# Properties predicted by machine learning for materials that may not exist

Zn2Mo3O8 (P63mc)
functional: ML-r²SCAN+U
C33: 249 GPa

Mn6Te9SeS2 (P6/mmm, hexagonal)
functional: ML-r²SCAN+rVV10
C33: 30 GPa